compound; method; remark; formation energy [eV/atom]
amorphous Ta39W39Ti22 oxide; ML-r2SCAN+rVV10; a learned potential made the glass; -2.73
amorphous Ca83H17 at 2.113 g/cm³; ML-r2SCAN+rVV10; a learned potential made the glass; -0.09